A fitted model's guesses for real and hypothetical materials

ML-PBE0 run on Cd2SiO3(CN2) (space group P-62m) finished: static ε_r = 8
ML-r2SCAN+U run on MnGeOsO₆ (space group P-31c) finished: estimated energy band gap = 0.1 eV
ML-r2SCAN+rVV10 run on P213 RhSi(100) on Cm ScAl3N4(010) [wurtzite (11-20)] (remark: this method failed a lab check) finished: W_sep = 1.9 J/m^2
ML-r2SCAN+rVV10 run on (010)-oriented Li₂Tl₂SnTe₄ surface (space group Ibam) finished: valence band maximum below the vacuum level = 5.1 eV